Estimates for ideal, clean interfaces

* P-62m Pd2Si(11-21) on C2/m CoGe(100): ML-estimated r2SCAN+rVV10 work of separation 2.8 J/m²
* Fm-3m ScSb(100) on F-43m NiMnSb(111): ML-estimated r2SCAN+rVV10 work of separation 1.8 J/m²
* Ta(110) (Im-3m) on VP(10-10) (P63/mmc): ML-estimated r2SCAN+rVV10 work of separation 4.3 J/m²
* Pm-3m TbZn(110) on R-3m RbHoS2(10-14): ML-estimated r2SCAN+rVV10 (remark: this method failed a lab check: work of separation) work of separation 1.3 J/m²
* Ti5Te4(110) (I4/m) on TaB(001) (Cmcm): ML-estimated r2SCAN+rVV10 work of separation 1.9 J/m²
* P6/mmm HfB2(10-11) on F-43m GaSb(110): ML-estimated r2SCAN+rVV10 (remark: this method failed a lab check: work of separation) work of separation 1.6 J/m²
* PrH2(110) (Fm-3m) on Ta(100) (Im-3m): ML-estimated r2SCAN+rVV10 work of separation 2.4 J/m²
* P63mc GaN(0001)A on Pbam Ca2SnO4(010): ML-estimated r2SCAN+rVV10 work of separation 2.5 J/m²
* Cu2CdSiTe4(001) (I-42m) on Ba2ZrO4(001) (I4/mmm): ML-estimated r2SCAN+rVV10 work of separation 0.8 J/m²
* TiAl(101) on CaTiO3(100) (orthorhombic perovskite structure): ML-estimated r2SCAN+rVV10 (remark: this method failed a lab check: a work of adhesion's change between two substrates) work of separation 1.9 J/m²
* R-3m CaCN2(01-12) on Pm-3m KHgF3(110): ML-estimated r2SCAN+rVV10 work of separation 1.1 J/m²
* TiAl(101) (P4/mmm) on TaN(11-20) (P-6m2): ML-estimated r2SCAN+rVV10 work of separation 4.5 J/m²
* MgGeAs2(110) (I-42d) on RbSmSe2(10-11) (R-3m): ML-estimated r2SCAN+rVV10 work of separation 0.4 J/m²
* Pd2Si(10-10) (P-62m) on RbBr(110) (Fm-3m): ML-estimated r2SCAN+rVV10 (remark: this method failed a lab check: work of separation) work of separation 0.5 J/m²
* CuScS2(11-20) (P3m1) on HfSiO4(100) (I41/amd): ML-estimated r2SCAN+rVV10 work of separation 0.8 J/m²
* TaGe2(10-10) (P6222) on V3Ge(110) (Pm-3n): ML-estimated r2SCAN+rVV10 work of separation 5 J/m²
* BaMoO3(100) (Pm-3m) on Ti8C5(01-12) (R-3m): ML-estimated r2SCAN+rVV10 work of separation 3.9 J/m²
* Hf(0001)/WSi2(001): ML-estimated r2SCAN+rVV10 (remark: this method has passed no lab check, and failed one on pairs that react) work of separation 4.3 J/m²
* SrHg(110) (Pm-3m) on VNi3(112) (I4/mmm): ML-estimated r2SCAN+rVV10 work of separation 2.5 J/m²
* TiSb2(101) (I4/mcm) on YbIn(111) (Pm-3m): ML-estimated r2SCAN+rVV10 work of separation 1.7 J/m²
* Tc(10-10) (P63/mmc) on Ta3B2(111) (P4/mbm): ML-estimated r2SCAN+rVV10 work of separation 6 J/m²
* TiSi2(111) (Fddd) on La(0001) (P63/mmc): ML-estimated r2SCAN+rVV10 work of separation 2.7 J/m²
* NbN(100) (Fm-3m) on OsAl2(001) (I4/mmm): ML-estimated r2SCAN+rVV10 (remark: this method failed a lab check: work of separation) work of separation 3.8 J/m²
* Mg(0001)/β-silicon nitride-structured Si3N4(0001): ML-estimated r2SCAN+rVV10 (remark: this method failed its lab check) work of separation 1.9 J/m²
* Aea2 Si2CN4(100) on Fm-3m Na2Se(111): ML-estimated r2SCAN+rVV10 work of separation 0.6 J/m²
* P63/mmc Zn(0001) on C2/m AlNbO4(20-1): ML-estimated r2SCAN+rVV10 (remark: this method failed a lab check: work of separation) work of separation 0.3 J/m²
* Cmcm Pd3S(110) on I-43m Pd16S7(110): ML-estimated r2SCAN+rVV10 work of separation 2.7 J/m²
* Al(110) (Fm-3m) on Bi4Se3(0001) (R-3m): ML-estimated r2SCAN+rVV10 work of separation 0.6 J/m²
* Amm2 KNbO3(010) on P63mc PbI2(0001) [4H polytype]: ML-estimated r2SCAN+rVV10 work of separation 0.3 J/m²
* CsCl(100) (Pm-3m) on BaCu2O2(001) (I41/amd): ML-estimated r2SCAN+rVV10 work of separation 0.7 J/m²
* C2/m Ni3Sn4(001) on Fm-3m Ca(111): ML-estimated r2SCAN+rVV10 work of separation 1.9 J/m²
* Ti3Al(20-21) (P63/mmc) on ThRh3(111) (Pm-3m): ML-estimated r2SCAN+rVV10 work of separation 4.5 J/m²